ML estimates (not first-principles results)

Zn$_3$P$_2$O$_8$ (space group Fdd2, orthorhombic) | ML-DFT-r2SCAN | sub-gap reflectivity R: 0.060
TlThNa$_2$Se$_2$S$_3$ (space group P$\bar{1}$, triclinic) | ML-DFT-HSE06 | sub-gap reflectivity R: 0.18
BaCd(SeO3)2 (space group Pnma) | ML-DFT-r2SCAN | sub-gap reflectivity R: 0.09
In2SbP (space group P-4m2) | ML-r2SCAN and r2SCAN+rVV10 | sub-gap reflectivity R: 0.32
Pa$_2$Mg$_3$Na$_4$F$_{19}$ (space group I4/mmm, tetragonal) | ML-DFT-HSE06 | sub-gap reflectivity R: 0.036
BiGdO$_3$ (space group Pnma, orthorhombic) | ML-DFT-r2SCAN | sub-gap reflectivity R: 0.15
Cr$_4$Al$_2$Se$_9$ (space group P$\bar{3}$c1, trigonal) | ML-DFT-HSE06 | sub-gap reflectivity R: 0.30
RhCoCaSe$_4$ (space group Fd$\bar{3}$m, cubic) | ML-r2SCAN and HSE06 | sub-gap reflectivity R: 0.27
GdGe2O5 (space group Pbam, #55) | ML-r2SCAN+U and HSE06 | sub-gap reflectivity R: 0.11
MgBeSeO (space group P3m1) | ML-r2SCAN and r2SCAN+rVV10 | sub-gap reflectivity R: 0.12
Na$_7$Zn$_4$PPb$_7$S$_{24}$ (space group P31m, trigonal) | ML-DFT-HSE06 | sub-gap reflectivity R: 0.17
Cr$_2$ZrKPS$_8$ (space group C222$_1$, orthorhombic) | ML-DFT-HSE06 | sub-gap reflectivity R: 0.15
C$_5$H$_8$LiClO$_4$ (space group P1, triclinic) | ML-DFT-HSE06 | sub-gap reflectivity R: 0.042
NbGaSrO$_5$ (space group C2/c, monoclinic) | ML-DFT-r2SCAN | sub-gap reflectivity R: 0.12
InZnMnLiSe$_4$ (space group I$\bar{4}$2m, tetragonal) | ML-r2SCAN and r2SCAN+rVV10 | sub-gap reflectivity R: 0.17
Mn$_2$ThBaTe$_5$ (space group P$\bar{1}$, triclinic) | ML-DFT-HSE06 | sub-gap reflectivity R: 0.23